Machine-learning estimates for possibly hypothetical materials (not simulated directly).

Calculations on NaSbO₃/Sr₀.₅Pb₀.₅Hf₀.₂₅Ti₀.₇₅O₃, (001) orientation, at the in-plane lattice constant of LaAl₀.₇₅Sc₀.₂₅O₃ with an ML model of a dielectric-dependent hybrid with spin–orbit coupling (remark: this method failed a lab check) yield a VBM of NaSbO₃ relative to Sr₀.₅Pb₀.₅Hf₀.₂₅Ti₀.₇₅O₃ of -2.05 eV. With ML-r2SCAN+U, we obtain for the (010) face of TmCuO₂ (space group Pnnm) (from the bulk band edges) (remark: 4f levels left out) a valence band maximum below the vacuum level of 5.04 eV. With ML-r2SCAN with HSE06 band edges, we obtain for an Ag-on-Tb antisite defect in TbSmAg₂Se₄ (terbium samarium silver selenide) (space group Cmm2) (growth conditions giving the lowest defect formation energy) (remark: further charges may be stable) a defect formation energy E^f for a mid-gap Fermi level of -0.08 eV. With ML-r2SCAN, we obtain for amorphous Fe₆₈Ta₁₆In₉B₇ alloy (at.%) (remark: a learned potential made the glass; the modulus is about 15% above a fully relaxed glass's) a Young modulus of 129 GPa.